# Approximate values from a learned model for materials that may not exist

## O12 Re3 Yb1 (P63/m)
ML-r²SCAN shifted to the HSE06 gap results
static electronic birefringence: 0.010

## Br3 F7 K1 Pb3 Sb1 Sr3 (Pc)
ML-r²SCAN+rVV10 shifted to the HSE06 gap results
static electronic birefringence: 0.16

## Al3 F19 Sr5 (I4/m)
ML-r²SCAN shifted to the HSE06 gap results
static electronic birefringence: 0.003

## O5 Rb4 Te1 (P-1)
ML-r²SCAN shifted to the HSE06 gap results
static electronic birefringence: 0.03

## Be2NOF5 (P212121)
ML-r²SCAN shifted to the HSE06 gap results
static electronic birefringence: 0.08

## AgNbF6 (P-1)
ML-r²SCAN shifted to the HSE06 gap results
static electronic birefringence: 0.04

## AsPH2C3 (P-1)
ML-r²SCAN+rVV10 shifted to the HSE06 gap results
static electronic birefringence: 0.4

## manganese gallium sulfide (MnGa2S4) (I-4)
ML-r²SCAN shifted to the HSE06 gap results
static electronic birefringence: 0.016

## Al2 Ca1 I8 (C2/m)
ML-r²SCAN+rVV10 shifted to the HSE06 gap results
static electronic birefringence: 0.05

## Ga1 H11 I1 N3 P10 (P-1)
ML-r²SCAN+rVV10 shifted to the HSE06 gap results
static electronic birefringence: 0.16

## Be1 Ga2 Te2 (Pnna)
ML-r²SCAN+rVV10 shifted to the HSE06 gap results
static electronic birefringence: 0.3

## Al5 Cu5 Ge1 O12 (P2/m)
ML-r²SCAN+U shifted to the HSE06 gap results
static electronic birefringence: 0.17